Estimated by a model fitted to DFT

Task: estimate the estimated r²SCAN+rVV10 result for Cmcm BaPd (111)/Pnma BaCu₂S₂ (100) (remark: this method failed a lab check: work of separation).
Answer: work of separation 1.8 J/m²

Q: What does estimated r²SCAN+rVV10 give for Ti (0001) in contact with SrO (110) (remark: this method failed a lab check: a work of adhesion's change between two substrates)?
A: The work of separation is 2.3 J/m².

Q: What does estimated r²SCAN+rVV10 give for Pm-3n Nb3Au(100) on Pm-3n W(100)?
A: The work of separation is 6.5 J/m².

Task: estimate the estimated r²SCAN+rVV10 result for Pm3̄m LaZn (110)/P6₃/mmc Tm (101̄0).
Answer: work of separation 2.1 J/m²

Q: What does estimated r²SCAN+rVV10 give for Imm2 Cu₂SnTe₃ (010)/P6₃/mmc Hf (0001)?
A: The work of separation is 2.5 J/m².

Task: estimate the estimated r²SCAN+rVV10 result for P3̄m1 CaI₂ (0001)/I4/mmm Ca₄As₂O (001).
Answer: work of separation 0.2 J/m²

Q: What does estimated r²SCAN+rVV10 give for P4₂/n Nb₃Si (100)/P6̄m2 MoP (101̄0)?
A: The work of separation is 3.5 J/m².

Q: What does estimated r²SCAN+rVV10 give for Fm3̄m Cu (100)/Pm3̄m NbIr₃ (110)?
A: The work of separation is 3.9 J/m².

Task: estimate the estimated r²SCAN+rVV10 result for Pnma Nb₂C (100)/Pnma MoGe₂ (001).
Answer: work of separation 3.7 J/m²

Q: What does estimated r²SCAN+rVV10 give for P63/mmc Na3P(10-10) on P41212 TeO2(101)?
A: The work of separation is 1.6 J/m².

Task: estimate the estimated r²SCAN+rVV10 result for P-62m Pd2Si(10-10) on P2/c YTaO4(11-1) (remark: this method failed a lab check: work of separation).
Answer: work of separation 1.1 J/m²

Q: What does estimated r²SCAN+rVV10 give for P3̄m1 Sb₂Te (0001)/Pm3̄n Nb₃Sn (100)?
A: The work of separation is 2.2 J/m².

Q: What does estimated r²SCAN+rVV10 give for I4₁md TaP (103)/P6₃/mmc CuS (0001)?
A: The work of separation is 1.5 J/m².

Task: estimate the estimated r²SCAN+rVV10 result for Pnma IrSi (011)/P4/mmm MnGa (001).
Answer: work of separation 3.6 J/m²

Task: estimate the estimated r²SCAN+rVV10 result for P-6m2 WC(11-20) on P4/nmm Ba2OTe(001) (remark: this method failed a lab check: work of separation).
Answer: work of separation 1.4 J/m²

Q: What does estimated r²SCAN+rVV10 give for P6₃/mmc Ta₃AlC₂ (0001)/I4/mmm TiAl₃ (112)?
A: The work of separation is 4.3 J/m².